Calculated results with some random noise added

approximate HSE06 run on 2H-MoS2, H_i-H_i complex finished: binding energy evaluated at the valence band's top = 0.44 eV
approximate HSE06 run on polar orthorhombic HfO2, one Al atom in place of a host Hf atom paired with a vacancy left by a missing O atom at nearest-neighbour distance finished: complex binding energy for total charge -3 = -0.15 eV